Surrogate-model predictions

We ran ML-predicted r2SCAN+rVV10 on Ra(110)/NbB(010) and found that its work of separation is 1.2 J/m².

When Fm-3m BaS(100) on Fm-3m K2Se(111) is calculated with ML-predicted r2SCAN+rVV10, the work of separation is 0.4 J/m².

When Ca(001) on W2C(111) (ζ-Fe2N structure) is calculated with ML-predicted r2SCAN+rVV10 (remark: this method has passed no lab check, and failed one on pairs that react), the work of separation is 2.4 J/m².

When CuAl2(101)/KMgF3(100) is calculated with ML-predicted r2SCAN+rVV10 (remark: this method failed a lab check: work of separation), the work of separation is 0.5 J/m².

When Zr5Ge3(10-10)/Cs2HgO2(110) is calculated with ML-predicted r2SCAN+rVV10 (remark: this method failed a lab check: work of separation), the work of separation is 2.4 J/m².

We ran ML-predicted r2SCAN+rVV10 on I4/mmm ZrAl3(101) on R-3m CsICl2(10-11) (remark: this method failed a lab check: work of separation) and found that its work of separation is 1.9 J/m².

We ran ML-predicted r2SCAN+rVV10 on Cu(111) on BaWO4(001) (scheelite structure) (remark: this method failed a lab check: a work of adhesion's change between two substrates) and found that its work of separation is 0.6 J/m².

We ran ML-predicted r2SCAN+rVV10 on P-3m1 Sb2Te(0001) on I4/mmm In(001) and found that its work of separation is 0.5 J/m².